Machine-learning estimates for known or invented materials (not first-principles results)

MgY2N3 (space group Pnma) by ML-r²SCAN -> predicted band gap 0.0 eV
intermetallic Sr2LaSn6 (space group Pmc21) by ML-r²SCAN -> predicted band gap 0.0 eV
titanium hafnium zinc carbide Ti5Hf2Zn2C6 (space group P-6m2) by ML-r²SCAN -> predicted band gap 0.0 eV
Al2In2Co2Ge5Te16 (space group R3) by ML-r2SCAN+rVV10 -> predicted band gap 0.7 eV
Rb3Mg2CdI6Br3 (space group Cm) by ML-r2SCAN+rVV10 -> predicted band gap 3.0 eV
VScBAsH2O9 (space group P21/c) by ML-r2SCAN+rVV10 -> predicted band gap 3.3 eV
intermetallic La5Al7Ga3Rh6 (space group P4/mnc) by ML-r²SCAN -> predicted band gap 0.0 eV
gadolinium tungsten oxide Gd2WO6 (space group P212121) by ML-r²SCAN -> predicted band gap 3.8 eV
K4P2PtS4O4 (space group Pmma) by ML-r2SCAN+rVV10 -> predicted band gap 2.2 eV
NiIr2Ga6 (space group Immm) by ML-r²SCAN -> predicted band gap 0.0 eV
rubidium sodium mercury fluoride Rb3Na2HgF9 (space group P-3m1) by ML-r²SCAN -> predicted band gap 0.0 eV
C22H8F8 (space group P-1) by ML-r2SCAN+rVV10 -> predicted band gap 2.6 eV